Learned estimates of DFT results for possibly hypothetical materials (not first-principles results).

[ML-r2SCAN+rVV10] R-3m Cs2O(0001) on I4/mmm Ba2ZrO4(001) (remark: this method failed a lab check): work of separation (WoS) = 0.23 J/m^2
[ML-r2SCAN] Sc2HfTa2S (space group P4/nmm): electron-phonon resistivity at 300 K = 65 μΩ·cm
[ML-r2SCAN] Y3Zn4N7 (space group C2/m), (20-1) surface: surface energy per unit area = 1.10 J/m^2
[ML-r2SCAN+rVV10] amorphous As7O78Se15 (remark: a learned potential made the glass): formation energy relative to the pure elements = -1.20 eV per atom
[ML-DD-RSH-CAM] orthorhombic MgPdPt2O6 (space group Cmmm, no. 65), nitrogen atom occupying an oxygen lattice site (N_O) (remark: further charges may be stable): (0/-1) CTL above the VBM = 1.32 eV
[ML-r2SCAN] orthorhombic In3C (space group Pnma, no. 62): average linear thermal expansivity at room temperature = 17.0 ×10⁻⁶ K⁻¹
[ML-r2SCAN] hexagonal HfTi5 (space group P-62m, no. 189): electron-phonon resistivity at 300 K = 49 μΩ·cm
[ML-r2SCAN+rVV10] single-layer WSSe (Se side down)/Rh (111) interface: rigid work of separation = 1.23 J/m^2
[ML-r2SCAN] orthorhombic Au2PdAs (space group Fmmm, no. 69): shear elastic modulus = 17.1 GPa
[ML-r2SCAN] orthorhombic Dy3O4Br (space group Cmcm, no. 63): m_e* = 0.45 m0
[ML-r2SCAN+rVV10] rhombohedral elemental bismuth (space group R-3m, no. 166), dilute solid solution of magnesium: enthalpy of solution from the pure element = 0.38 eV
[ML-r2SCAN with hybrid band edges] film of Mg0.6Ti0.4O1.4 on GaN (remark: a learned potential made the glass; this method failed a lab check): conduction-band offset (Mg0.6Ti0.4O1.4 minus GaN) = 1.11 eV
[ML-r2SCAN] orthorhombic Ba2PdCuAl4 (space group Amm2, no. 38): estimated bandgap energy = 0.00 eV
[ML-r2SCAN] orthorhombic Sr3Ni5Si (space group Imma, no. 74): plasma energy ħω_p = 2.35 eV
[ML-r2SCAN and r2SCAN+rVV10] trigonal AlSiAs (space group P3m1, no. 156): static relative permittivity = 10.9
[ML-r2SCAN] trigonal Nd4O5S (space group P-3m1, no. 164), (01-13) surface: surface energy per unit area = 0.96 J/m^2
[ML-r2SCAN+rVV10] monoclinic S15H13FP2O (space group C2, no. 5): estimated bandgap energy = 3.02 eV
[ML-r2SCAN+rVV10] orthorhombic RaSmBaAsSe2 (space group Pnma, no. 62): E_f = -2.05 eV per atom
[ML-r2SCAN+U] KPb2MgZnV3O12 (space group Cc): m_e* = 5.4 m0
[ML-r2SCAN] Nb3In/InAlAs2 (110) Schottky junction: interface energy = 0.62 J/m^2
[ML-r2SCAN] CaAu3Ga (space group Pa-3): E_f = -0.56 eV per atom
[ML-r2SCANh] monoclinic Cu2MnSnTeSe3 (space group Cm, no. 8): E_f = -0.49 eV per atom
[ML-r2SCAN] monoclinic Bi2FeIrO6 (space group C2/m, no. 12), (310) surface: surface energy per unit area = 0.87 J/m^2
[ML-r2SCAN+rVV10] TeO2-doped HfO2 glass (13 mol% TeO2) (remark: a learned potential made the glass): density (d) = 8.82 g cm⁻³
[ML-r2SCAN] hexagonal elemental uranium (space group P6_3/mmc, no. 194), dilute solid solution of phosphorus: enthalpy of solution from the pure element = -1.31 eV
[ML-r2SCAN+D3] Ga69Si21Sb10 glass (remark: a learned potential made the glass): energy of formation (E_form) = -0.38 eV per atom
[ML-r2SCAN] K in Co at 850 K: ΔG_seg (bulk → GB) = -1.85 eV
[ML-r2SCAN+rVV10] bilayer Ta2LiF12 (remark: this method failed a lab check): reversible work of separation per unit interface area = 0.283 J/m^2
[ML-r2SCAN+U] Ca2Nb2Cr2Cu7O16 (space group P3): m_e* = 2.52 m0
[ML-HSE06 + SOC] AlSb/In0.5625Al0.4375As on GaAs(001) (remark: this method failed a lab check): conduction-band offset (In0.5625Al0.4375As minus AlSb) = 0.04 eV
[ML-r2SCAN+rVV10] monoclinic Sr2GeTe2S2 (space group P2_1/m, no. 11), temperature: 300 K: κ_lat without phonon-isotope scattering = 0.92 W/(m·K)
[ML-r2SCAN+rVV10] single-layer ZrSe3/ZrC (100) interface: rigid work of separation = 1.00 J/m^2